formula, space group, system, method, remark, result
Fr2KBr3, P-3m1, -, ML-r2SCAN+rVV10, -, me* 0.35 m_e
TaC (100)/1L PbI2, -, -, ML-r2SCAN+rVV10, -, work of separation without relaxation 0.36 J/m^2
La3Al7, Cmcm, (131) face, ML-r²SCAN, -, WF 3.55 eV
Zr5Co2Pd, I4/mcm, (332) face, ML-r²SCAN, -, E_surf 1.79 J/m^2
LiZr4Si4BiO18, P1, -, ML-DD-RSH-CAM with spin-orbit coupling, -, predicted band gap 6.38 eV
amorphous Si45Cr30B25 oxynitride with 33% N, -, -, ML-r2SCAN+rVV10, a learned potential made the glass, density (d) 3.03 g/cm3
Hg2BaF6, Cmce, -, ML-r²SCAN, -, compression modulus 69 GPa
Cu2CdGeTe4, I-42m, "Ni on Cu's site, in the growth that favours it most", ML-r2SCAN+rVV10 with HSE06 band edges, further charges may be stable, E_form (EF at midgap) 0.84 eV